Estimates from a network trained on simulations for possibly hypothetical materials (not first-principles results)

crystal & space group & case & theory & remark & result \\
\hline
beta-NaHSO4(100) surface & - & from the bulk band edges & ML-r2SCAN meta-GGA & - & valence band maximum below the vacuum level 7.62 eV \\
MgNi2Pd9Te2 & P4mm & - & ML-GGA-PBEsol & - & estimated E_g 0.00 eV \\
Mn2Nb5Al5B & P-3m1 & - & ML-r2SCAN meta-GGA & - & shear modulus μ 100 GPa \\
C4H12N6 & P21/c & - & ML-r2SCAN meta-GGA & - & effective mass of electrons 3.1 m_0 \\
amorphous As50Ge5Ga7Se38 & - & - & an ML model of a learned potential & - & ρ 4.48 g/cm³ \\
Fm-3m BaF2(111) on F-43m BAs(111)A, fit 3 & - & - & ML-r²SCAN+rVV10 & this method failed a lab check & work of separation (WoS) 0.58 J/m² \\
Ba2InSn7 & P-4m2 & - & ML-r2SCAN meta-GGA & - & plasma frequency ω_p 4.91 eV \\
MgPt2Ag & I4/mmm & - & ML-r2SCAN meta-GGA & - & plasma frequency ω_p 6.65 eV \\